Learned estimates of DFT results.

Q: What does ML-r²SCAN+rVV10 give for GaO3PRa3 in No. 194?
A: The r2SCAN-BTE orientationally averaged lattice thermal conductivity at 300 K in the isotopically pure limit is 1.7 W m⁻¹ K⁻¹.

Task: estimate the ML-r²SCAN+D4 result for Ag2MgPbS4 in No. 82.
Answer: r2SCAN-BTE orientationally averaged lattice thermal conductivity at 300 K in the isotopically pure limit 0.7 W m⁻¹ K⁻¹

Q: What does ML-DFT-r2SCAN give for N2O2SbTa in No. 2 (at 300 K)?
A: The lattice contribution to thermal conductivity in the isotopically pure limit is 9 W m⁻¹ K⁻¹.

Q: What does ML-r²SCAN+U+rVV10 give for Cl2Co in No. 164 (at 300 K)?
A: The lattice contribution to thermal conductivity in the isotopically pure limit is 6 W m⁻¹ K⁻¹.

Task: estimate the ML-DFT-r2SCAN result for InIrMg2O8 in No. 13 (at 300 K).
Answer: lattice contribution to thermal conductivity in the isotopically pure limit 7 W m⁻¹ K⁻¹

Task: estimate the ML-r²SCAN+rVV10 result for Cd5Se4Te in No. 119 (at 300 K).
Answer: lattice contribution to thermal conductivity in the isotopically pure limit 3.2 W m⁻¹ K⁻¹

Q: What does ML-DFT-r2SCAN give for BGdSe3 in No. 167 (temperature: 300)?
A: The r2SCAN-BTE orientationally averaged lattice thermal conductivity at 300 K in the isotopically pure limit is 1.0 W m⁻¹ K⁻¹.

Q: What does ML-DFT-r2SCAN give for Mg4Zn3In2Se8S2 in R32 (at 300 K)?
A: The lattice contribution to thermal conductivity in the isotopically pure limit is 6 W m⁻¹ K⁻¹.

Task: estimate the ML-DFT-r2SCAN result for BeSe in No. 186 (at 300 K).
Answer: lattice contribution to thermal conductivity in the isotopically pure limit 139 W m⁻¹ K⁻¹

Q: What does ML-DFT-r2SCAN give for HfCe2N4 in C2/m (temperature: 300)?
A: The r2SCAN-BTE orientationally averaged lattice thermal conductivity at 300 K in the isotopically pure limit is 9 W m⁻¹ K⁻¹.

Q: What does ML-DFT-r2SCAN give for O3TiZn in No. 148?
A: The r2SCAN-BTE orientationally averaged lattice thermal conductivity at 300 K in the isotopically pure limit is 6 W m⁻¹ K⁻¹.

Task: estimate the ML-DFT-r2SCAN result for S3Sc2 in No. 167 (at 300 K).
Answer: lattice contribution to thermal conductivity in the isotopically pure limit 7 W m⁻¹ K⁻¹

Task: estimate the ML-r²SCAN+rVV10 result for MnS6Si2 in No. 146 (at 300 K).
Answer: lattice contribution to thermal conductivity in the isotopically pure limit 17 W m⁻¹ K⁻¹

Task: estimate the ML-DFT-r2SCAN result for Al2Ga4O9 in No. 12.
Answer: r2SCAN-BTE orientationally averaged lattice thermal conductivity at 300 K in the isotopically pure limit 17 W m⁻¹ K⁻¹

Q: What does ML-DFT-r2SCAN give for C12H8CoN4 in No. 15 (temperature: 300)?
A: The r2SCAN-BTE orientationally averaged lattice thermal conductivity at 300 K in the isotopically pure limit is 2.0 W m⁻¹ K⁻¹.

Task: estimate the ML-DFT-r2SCAN result for GeInSe in No. 166 (temperature: 300).
Answer: r2SCAN-BTE orientationally averaged lattice thermal conductivity at 300 K in the isotopically pure limit 12 W m⁻¹ K⁻¹